Surrogate-model predictions

| Crystal | Space group | System | Method | Remark | Result |
|---|---|---|---|---|---|
| zinc-blende GaP | - | Ta replacing a Ga atom beside I in place of one P atom | ML-estimated HSE06 | shallow levels aren't counted | transition level above valence band (+1/0) 1.98 eV |
| bixbyite Sc2O3 | - | Mg on Sc's site next to interstitial Li | ML-estimated HSE06 | - | binding energy (positive if they attract) (between neutral defects) 5.38 eV |
| θ-Al2O3 | - | Ag at a site normally held by Al adjacent to one C atom in an interstitial position | ML-estimated HSE06 | shallow levels aren't counted | energy of the 0/-1 transition above the valence band top 3.18 eV |
| zinc-blende GaAs | - | C on As's site next to interstitial Ga | ML-estimated HSE06 | - | binding energy, neutral complex from neutral partners 2.18 eV |
| rutile SnO2 | P42/mnm | F on O's site next to interstitial Li | estimated HSE06 | - | binding energy when E_F lies at mid-gap -0.34 eV |
| C | Fd-3m | P on C's site next to interstitial Ni | surrogate HSE06 | - | binding energy (attraction positive) for P_C(+1) + Ni_i(-1) → P_C–Ni_i(0) 1.84 eV |
| bixbyite In2O3 | - | vacancy left by a missing In atom and C substituting for O side by side | ML-predicted HSE06 | - | fixed-charge binding energy (q = +3) 6.34 eV |
| zinc-blende CdTe | F-43m | sodium replacing a cadmium atom next to a fluorine interstitial | surrogate HSE06 | - | complex binding energy, Na_Cd(-1) + F_i(+1) → Na_Cd–F_i(0) 0.68 eV |
| rutile TiO2 | - | complex of Ba on the Ti site and I in place of one O atom | ML-estimated HSE06 | - | binding energy of the complex formed via Ba_Ti(0) + I_O(+3) → Ba_Ti–I_O(+3) 0.96 eV |
| HfZrO4 | Pc | substitutional Lu on the Hf site and the Na_Zr substitutional defect side by side, an ordered alloy | ML-HSE06 | - | binding energy for Lu_Hf(-1) + Na_Zr(-3) → Lu_Hf–Na_Zr(-4) -0.39 eV |
| InGaZnO4 | - | interstitial Ar [0], ordered crystalline | ML-estimated r2SCAN | - | migration enthalpy 1.03 eV |
| diamond cubic Si | Fd-3m | H_i interstitial beside P in place of one Si atom | estimated HSE06 | shallow levels aren't counted | +2/0 charge-state transition energy above the VBM 0.08 eV |
| tetragonal SrTiO3 | - | nearest-neighbour pair of the S_O substitutional defect and Ge occupying one Ti site | ML-HSE06 | - | E_B (neutral) 0.14 eV |
| β-Ga2O3 | - | nearest-neighbour configuration of Cd at a site normally held by Ga and a single Ca atom replacing Ga | surrogate HSE06 | - | energy lowering upon pairing, Ca_Ga(0) + Cd_Ga(+1) → Ca_Ga–Cd_Ga(+1) 0.37 eV |
| 4H-SiC | P63mc | substitutional Ga on the Si site in the first coordination shell of the Be_C substitutional defect | ML-estimated HSE06 | - | binding energy of the pair in charge state -1 0.69 eV |
| quartz-type GeO2 | - | interstitial Cl beside a V_Ge vacancy | ML-predicted HSE06 | - | binding energy (positive if they attract) (v_Ge(0) + Cl_i(+1) → v_Ge–Cl_i(+1)) 2.67 eV |